Source of all values: a machine-learned model estimating the named method's output, not calculations or measurements. Some random noise has been added.

With exchange and correlation described by ML-r2SCAN, the best-site segregation energy for an extra Mo atom between lattice sites at the interface of Si(110) with an overlayer of Cd (remark: an idealized interface) is about -1.1 eV.
We consider interstitial Pt at the interface between YZn and Si(110) (remark: an idealized interface), for which the ML-r2SCAN segregation energy per atom (most stable interface position minus a position inside the semiconductor) is -2.6 eV.
In ML-HSE06, the binding energy (drop in energy from two distant neutral defects to one neutral pair) associated with the nearest-neighbour configuration of one Na atom in place of a host Ga atom and the N-on-As substitution in GaAs (F-43m) is about 1.7 eV.
The entry for one Ni atom in place of a host Si atom next to the La-on-Ge substitution in SiGe (F-43m) (remark: all defects neutral) records the ML-HSE06 pairwise binding energy as 1.96 eV.
Entry for an extra Ni atom between lattice sites immediately neighbouring substitutional Mn on the Hf site in polar orthorhombic HfO2: ML-HSE06 pair binding energy (energy of the isolated neutral defects minus that of the neutral pair) = 6.2 eV.
Based on ML-r2SCAN, the segregation energy per dopant atom for Se occupying one Si site at the NbIr (relaxed from COD 2310164)/SiGe(001) interface (remark: an idealized interface) is estimated at -1.6 eV.
Applied to interstitial Au at the Mo3Si/Si(110) interface (remark: an idealized interface), ML-r2SCAN gives the dopant segregation energy as about -2.2 eV.
